A fitted model's guesses (not simulated directly).

compound & space group & theory & cohesive energy with spin-orbit coupling [eV/atom] \\
\hline
Ag2Bi & #190 & ML-DFT (r2SCAN) & 2.41 \\
YPd3Ga2 & #166 & ML-DFT (r2SCAN) & 4.49 \\
Ca2ZrTiP4 & #10 & ML-DFT (r2SCAN) & 4.90 \\
Dy5Zn3 & #123 & ML-DFT (r2SCAN) & 3.39 \\
Te17Se12 & #1 & ML-r²SCAN+rVV10 & 2.36 \\
ZnF2 & Pbcm & ML-DFT (r2SCAN) & 3.70 \\
Cs2SnIBrCl2 & #107 & ML-r²SCAN+rVV10 & 3.05 \\
WCrRuPt & Pmmm & ML-DFT (r2SCAN) & 5.66 \\
BaPd3Ga2 & #146 & ML-DFT (r2SCAN) & 4.02 \\
Sc6SbS5 & #12 & ML-r²SCAN+rVV10 & 5.52 \\
Ta2CoNiO2Zn2 & P-4m2 & ML-DFT (r2SCAN) & 5.11 \\
Ti2SiAu & #123 & ML-DFT (r2SCAN) & 4.94 \\
Be2HfZrTe2 & #11 & ML-r²SCAN+rVV10 & 4.67 \\
Sc5BiSb4 & #71 & ML-r²SCAN+rVV10 & 4.46 \\
Cs2Yb2NiP & #99 & ML-r²SCAN+rVV10 & 3.02 \\
La4Si2AsN2 & #12 & ML-r²SCAN+rVV10 & 5.63 \\
CaLaIn6Ge5Pt13 & #164 & ML-DFT (r2SCAN) & 4.68 \\
Sc2MoOs3 & #69 & ML-r²SCAN+rVV10 & 6.54 \\
Zn2Fe3Sn & #194 & ML-DFT (r2SCAN) & 3.19 \\
Ac6S3SiSe2 & #31 & ML-r²SCAN+rVV10 & 5.48 \\
DyRuGeSi & #11 & ML-DFT (r2SCAN) & 5.48 \\
ZrPdPtMg & #216 & ML-DFT (r2SCAN) & 5.08 \\
LiTa6Mn4Se14 & #160 & ML-r²SCAN+rVV10 & 4.90 \\
TiGa2Te2Pd10W5 & P4/mmm & ML-DFT (r2SCAN) & 4.91 \\